Task: estimate the ML-r2SCAN result for amorphous P61Ni27Hf12 (remark: a learned potential made the glass).
Answer: density 6.23 g/cm³

Q: What does ML-r2SCAN+rVV10 give for amorphous Al73Bi27 oxide (remark: a learned potential made the glass)?
A: The density is 5.17 g/cm³.

Task: estimate the ML-r2SCAN+rVV10 result for amorphous Si65K35 oxide (remark: a learned potential made the glass).
Answer: density 2.28 g/cm³

Q: What does ML-r2SCAN give for a-Y–Lu–Ti (73 at.% Y, 18 at.% Lu and 9 at.% Ti) (remark: a learned potential made the glass)?
A: The density is 5.59 g/cm³.